Machine-learning estimates for materials that may not exist.

## In6Ni4N5 (space group Fm-3)
ML-r²SCAN results
crystallographic density Dx: 7.78 g cm⁻³

## Li2SrNpO6 (space group #148)
ML-r²SCAN results
gap to the next-higher conduction band: 0.37 eV

## YbCu2As2 (space group P-3m1)
ML-r²SCAN results
bulk-to-shear modulus ratio: 2.74

## NaCdIrCl6 (space group #163)
ML-r2SCAN + spin-orbit coupling results
valence-band spin splitting Δv: 0.00 meV

## ReNi15Al4 (space group #123)
ML-r²SCAN results
atomization energy per atom: 4.93 eV per atom

## MoOBr3 (space group #19)
ML-r2SCAN+U and HSE06 results
thin-film piezo coefficient e31f (max.): 0.088 C m⁻²

## Cs3K2PaCl9 (space group #164)
ML-r2SCAN+U results
electron effective mass along the c axis: 12.0 m₀

## (001)-oriented Na2SiTe3 surface (space group #14)
ML-r2SCAN+rVV10 results
predicted band gap energy at the crystal face: 1.57 eV

## Cu2In2O3S (space group #5)
ML-r²SCAN results
Debye temperature: 268 K

## Pd8RuSn2 (space group #71)
ML-r²SCAN results
visible light transmission (VLT) through a 10 nm film: 20.8 %

## RbTbS2(10-14)/CaGeN2(110) stack
ML-r2SCAN+rVV10 results
interface dipole Δ: -0.16 eV

## Co15RuAl15B (space group #7)
ML-r²SCAN results
633 nm reflectance: 51.2 %

## Be14Si4GeCl (space group Pm)
ML-r²SCAN results
atomization energy per atom: 3.79 eV per atom

## Ca5As4 (space group #64)
ML-r2SCAN+rVV10 results
phonon zero-point energy EZP: 28.4 meV atom⁻¹

## Mn2SrCuPd (space group P4/mmm)
ML-r²SCAN results
⟨ε2^inter⟩ (800–2500 nm): 25.2

## BaIr2O5 (space group #57)
ML-r²SCAN results
max. atomic moment: 0.323 Bohr magnetons

## EuBiO2F (space group P21/m)
ML-r²SCAN results
⟨ε2^inter⟩ (800–2500 nm): 2.0

## BaSrOsSi (space group #160)
ML-r2SCAN+rVV10 results
spectral extent of optical hyperbolicity: 0.000 eV

## Os(0001)/baddeleyite-type ZrO2(111) interface
ML-r2SCAN+rVV10 results
interfacial separation: 1.82 Å

## TaNiTi (space group P-62m)
ML-r²SCAN results
maximum Drude plasma frequency: 3.51 eV

## CrO3 (space group P-1)
ML-r2SCAN shifted to the HSE06 gap results
predicted absorption onset relative to the band gap: 0.070 eV

## Hf4ZrPN2 (space group #187)
ML-r²SCAN results
550 nm reflectance: 51.5 %

## Tb2TmScO8 (space group #88)
ML-r2SCAN+U shifted to the HSE06 gap results
birefringence (λ = 589 nm): 0.102

## V3Sb(110)/NbGa3(001) stack
ML-r2SCAN+rVV10 results
CPD: -0.70 eV

## Tb2Fe5Si4 (space group #69)
ML-r²SCAN results
density of states at the Fermi level: 0.335 per eV per atom

## NiO(100) on top of CdTe(100)
ML-r2SCAN+rVV10 with HSE06 band edges results
ΔEc (NiO relative to CdTe): 2.30 eV

## Ba2MgSbAs (space group #36)
ML-r2SCAN+rVV10 results
gap to the next-higher conduction band: 0.52 eV

## RhCuAl2 (space group #139)
ML-r²SCAN results
plasma frequency along the direction where it is lowest: 4.93 eV

## BaLa5Se6 (space group #12)
ML-r2SCAN+rVV10 results
mean sound velocity vm: 2.60 km/s

## ZnHf4O8 (space group #156)
ML-r2SCAN+rVV10 results
volume: 12.6 A^3/atom

## MgHf2Zn2 (space group #127)
ML-r²SCAN results
root mean square (RMS) electron velocity on the Fermi surface: 3.34 ×10⁵ m/s

## Y3Ni2Mg (space group #123)
ML-r²SCAN results
650 nm reflectance: 47.0 %